| formula | space group | system | functional | remark | transition level above valence band (0/-1) [eV] |
|---|---|---|---|---|---|
| tetragonal cadmium silicon arsenide (CdSiAs2) | I-42d | aluminum replacing silicon (Al_Si) | ML-r2SCAN with HSE06 band edges | further charges may be stable | 0.02 |
| tetragonal Hf3SiO8 | I-42m | nickel replacing hafnium (Ni_Hf) | ML-r2SCAN with HSE06 band edges | further charges may be stable | 1.20 |
| cubic lithium orthotantalate (Li3TaO4) | I-43m | tantalum-on-lithium antisite defect (Ta_Li) | ML-r2SCAN with HSE06 band edges | further charges may be stable | 4.99 |
| ZnP2 | P43212 | Si on P's site | ML-DD-RSH-CAM | further charges may be stable | 0.87 |
| rhombohedral Sr4MnP2PtO12 | R-3c | missing manganese atom (V_Mn) | ML-DFT-HSE06 | further charges may be stable | 0.66 |
| monoclinic Zn2Si2As3P | C2 | missing zinc atom (V_Zn) | ML-r2SCAN with HSE06 band edges | further charges may be stable | 0.13 |
| Y2OS2 | P21/c | In on Y's site | ML-DFT-HSE06 | further charges may be stable | 2.51 |
| tetragonal AgIn5Se8 | P-42m | magnesium replacing indium (Mg_In) | ML-DFT-HSE06 | further charges may be stable | 0.16 |
| monoclinic Cs3K2SnP3 | P2_1/c | native tin interstitial (Sn_i) | ML-r2SCAN+rVV10 with HSE06 band edges | further charges may be stable | 1.31 |
| tetragonal AgRhS2 | I-42d | nitrogen replacing sulfur (N_S) | ML-r2SCAN with HSE06 band edges | further charges may be stable | 0.58 |
| triclinic Sb7B25 | P1 | aluminum replacing antimony (Al_Sb) | ML-r2SCAN with HSE06 band edges | further charges may be stable | 0.66 |
| chalcopyrite silver aluminum telluride | - | tellurium-on-aluminum antisite defect (Te_Al) | ML-DFT-HSE06 | further charges may be stable | 0.96 |
| RuPSe | P21/c | I on Se's site | ML-r2SCAN with HSE06 band edges | further charges may be stable | 0.67 |
| Ba2SrTeO6 | R-3 | Si on O's site | ML-DD-RSH-CAM | further charges may be stable | 4.84 |
| triclinic C13H14N4O4 | P-1 | iron replacing hydrogen (Fe_H) | ML-r2SCAN with HSE06 band edges | further charges may be stable | 2.64 |
| orthorhombic CdBe2S3 | Fdd2 | missing sulfur atom (V_S) | ML-DD-RSH-CAM | further charges may be stable | 3.90 |
| orthorhombic potassium beryllium phosphate (KBePO4) | Pna2_1 | native oxygen interstitial (O_i) | ML-r2SCAN with HSE06 band edges | further charges may be stable | 3.52 |
| kiddcreekite (Cu6SnWS8) | - | gallium replacing tin (Ga_Sn) | ML-DFT-HSE06 | further charges may be stable | 0.10 |
| MgB2C2 | Cmce | Li on Mg's site | ML-r2SCAN with HSE06 band edges | further charges may be stable | 0.04 |
| Mg2Cd2TeSe3 | C2 | Tb on Cd's site | ML-r2SCAN+rVV10 with HSE06 band edges | further charges may be stable; 4f levels left out | 2.54 |
| Rb2Zn(N3)4 | Pca21 | N vacancy | ML-r2SCAN with HSE06 band edges | further charges may be stable | 4.00 |
| Rb3TlAu6Se5 | P31m | Au vacancy | ML-DFT-HSE06 | further charges may be stable | 0.62 |
| tetragonal silver aluminum sulfide (AgAlS2) | I-42d | nitrogen replacing sulfur (N_S) | ML-r2SCAN with HSE06 band edges | further charges may be stable | 0.88 |
| baryte (barium sulfate) | - | nitrogen replacing oxygen (N_O) | ML-r2SCAN with HSE06 band edges | further charges may be stable | 2.81 |
| orthorhombic ScInSe3 | Cmc2_1 | magnesium replacing indium (Mg_In) | ML-r2SCAN+rVV10 with HSE06 band edges | further charges may be stable | 0.06 |
| tetragonal CaZrN2 | I4_1/amd | calcium-on-zirconium antisite defect (Ca_Zr) | ML-DFT-HSE06 | further charges may be stable | 0.00 |
| orthorhombic WMoS4 | Amm2 | niobium replacing molybdenum (Nb_Mo) | ML-DFT-HSE06 | further charges may be stable | 0.08 |
| triclinic Sr2TiSnSi2O10 | P-1 | nitrogen replacing oxygen (N_O) | ML-DFT-HSE06 | further charges may be stable | 2.13 |
| BAs | P63mc | interstitial As | ML-DFT-HSE06 | further charges may be stable | 0.91 |
| gadolinium aluminum garnet (Gd3Al5O12) | - | chlorine replacing oxygen (Cl_O) | ML-r2SCAN with HSE06 band edges | further charges may be stable | 5.89 |
| monoclinic Mg3TeSe2 | Cc | nitrogen replacing selenium (N_Se) | ML-r2SCAN+rVV10 with HSE06 band edges | further charges may be stable | 0.60 |
| hexagonal KNbMo2Se6 | P-62m | selenium-on-niobium antisite defect (Se_Nb) | ML-DFT-HSE06 | further charges may be stable | 0.80 |